Machine-learning estimates, not calculations

According to estimated DFT-HSE06, Mo on Si's site next to interstitial vanadium (V, which isn't a vacancy) in diamond cubic Si (Fd-3m) has a pairing energy for Fermi energy at the valence band edge (energy released on pairing) of -0.57 eV.

At the surrogate DFT-HSE06 level, the Cr–Ge complex (Cr_i–Ge_Si) in 3C-CSi (remark: shallow levels aren't counted) shows a charge-state transition level (2+/+) under the CBM of 1.23 eV.

According to estimated DFT-HSE06, the Li–C complex (LiHf–CO) in monoclinic HfO2 (remark: shallow levels aren't counted) has a charge-state transition level (5+/3+) referenced to the VBM of 1.29 eV.

According to ML-DFT-HSE06, the vacancy–W complex (VGa–WGa) in wurtzite GaN has a pairing energy for W_Ga[2+] + V_Ga[0] → (W_Ga-V_Ga)[2+] (energy released on pairing) of 2.06 eV.

According to ML-predicted DFT-HSE06, the Si–Li complex (SiAl–LiAl) in corundum (Al2O3) has a pairing energy for neutral defects (energy released on pairing) of 7.26 eV.

According to ML-estimated DFT-HSE06, the Mn–Ga complex (MnZr–GaO) in monoclinic O2Zr (remark: shallow levels aren't counted) has a charge-state transition level (3-/4-) referenced to the VBM of 4.63 eV.